Estimates, from a fitted model

For each compound: ML-estimated Young's modulus [GPa]; ML-estimated T_m [K]; ML-estimated bulk modulus [GPa]; ML-estimated volume per atom [Å³/atom]
Pd0.45Ru0.55 [#225]: 295, 1800, 244, 14.08
Fe3.46Ge0.54N0.95: 194, 1300, 174, 10.80
Nb0.86Mn2.14: 221, 1700, 157, 13.57
Ti0.8V0.2C: 471, 3000, 250, 10.19
NbP2: 280, 1900, 181, 15.59
Sr3CoN3: 81, 1400, 66, 19.36
P2MoB4: 410, 2100, 206, 10.16
Al0.2CTi0.8: 396, 2600, 222, 10.41
GdTe6: 36.0, 930, 28.1, 32.8
Ta0.3Fe0.7: 277, 2000, 231, 12.96
AlVB: 330, 2100, 178, 10.97
Ni3Fe4: 158, 1500, 152, 11.66
Hf2V3SnGe4: 209, 1700, 138, 16.36
B4MoO9: 69, 900, 33.3, 12.33
Ir3P: 308, 1900, 305, 13.70
Mn4N0.85C0.15: 221, 1400, 151, 11.47